## Zr$_{3}$CoC (Cmcm)
ML-r2SCAN results
Im ε$_{inter}$ at ħω = 1 eV: 37.5

## Rh$_{6}$Sn$_{5}$P$_{2}$ (P$\bar{6}$2m)
ML-r2SCAN results
Im ε$_{inter}$ at ħω = 1 eV: 28.0

## HfPtSn (P$\bar{6}$2m)
ML-r2SCAN results
Im ε$_{inter}$ at ħω = 1 eV: 17.5

## Ba$_{3}$Mg$_{7}$Ga$_{4}$ (C2/m)
ML-r2SCAN results
Im ε$_{inter}$ at ħω = 1 eV: 33.8

## Hf3In (Cmcm)
ML-r2SCAN results
Im ε$_{inter}$ at ħω = 1 eV: 37.3

## Y$_{4}$Zr$_{5}$ (I4/mmm)
ML-r2SCAN results
Im ε$_{inter}$ at ħω = 1 eV: 39.9

## Ba$_{4}$Y$_{8}$In$_{2}$As$_{2}$Se$_{3}$ (I4/mmm)
ML-r2SCAN+rVV10 results
Im ε$_{inter}$ at ħω = 1 eV: 15.5

## NiCo2 (Pnnm)
ML-r2SCAN results
Im ε$_{inter}$ at ħω = 1 eV: 37.4